# Output of a DFT surrogate for known or invented materials (not simulated directly)

* Fr2ZnF4 (P3), (0001) surface: ML-r2SCAN+rVV10 E_vac − E_VBM 5.80 eV
* Fe-W-Si metallic glass (10 at.% W and 9 at.% Si, balance Fe): ML-r²SCAN (remark: a learned potential made the glass) mass density 8.93 g/cm³
* lanthanum magnesium nitride (LaMg3N3) (P2/c): ML-HSE estimated band gap 2.46 eV
* Sr3AlP3 (Cmce), Si on P's site, in the growth that favours it most: ML-r2SCAN+rVV10 with HSE06 band edges (remark: further charges may be stable) midgap formation energy 1.20 eV
* intermetallic BaLa3Co3Rh (R3m): ML-r²SCAN rigidity modulus 11.6 GPa
* single-layer SnSe2/Pb(111): ML-r2SCAN+rVV10 with HSE06 band edges (remark: this method failed a lab check) Schottky barrier Φ_n 0.05 eV
* a-Se-As-S-Ga (29 at.% As, 10 at.% S and 8 at.% Ga, balance Se): ML-r2SCAN+D3 (remark: a learned potential made the glass) formation energy per atom -0.13 eV per atom
* ZrPt3 on AlGaN2(000-1): ML-r²SCAN interfacial energy 1.77 J m⁻²
* bilayer TaI2S3: ML-r2SCAN+rVV10 (remark: this method failed a lab check) work of separation 0.241 J m⁻²
* amorphous Ta83Zr15Si2 oxide: ML-r2SCAN with HSE06's shift (remark: a learned potential made the glass; this method failed a lab check) estimated Tauc gap 4.70 eV
* Cd(H2VO4)2·2H2O (P21/c): ML-r2SCAN+rVV10 effective mass of electrons 11.7 m_e
* Rb3Bi7O9Te3 (P63), (10-11) slab: ML-r²SCAN surface formation energy 0.25 J m⁻²
* magnesium aluminum oxide (Mg2Al10O17) (P42/m): ML-r2SCAN, quasi-harmonic to first order direction-averaged linear expansion coefficient α_L(300 K) computed with the r2SCAN functional 4.7 ppm/K
* CsRaAgSe5S2 (P-1), (2-10) slab, from the bulk band edges: ML-HSE E_vac − E_VBM 5.03 eV
* amorphous SiO2/HfO2 with an oxide layer of 75% Sn and 25% Th: ML-r²SCAN (remark: a learned potential made the glass; this method failed a lab check; the HfO2 is largely crystalline) V_t shift -0.100 V
* bismuth ruthenium sulfide (Bi2Ru2S7) (Fd-3m): ML-r²SCAN rigidity modulus 50 GPa